Estimates, from a fitted model

Each compound, then its ML-estimated enthalpy of formation from the elements [eV/atom]
VBr5 = -0.72
Ag5Sc = -0.16
La2Ti2O5S2 = -3.22
Er3OsSe8Ag3 = -1.08
Li2SmSeO5Cl = -2.23
ZnC = 0.25
Dy3MnSnO3F9 = -3.59
MgAs = -0.59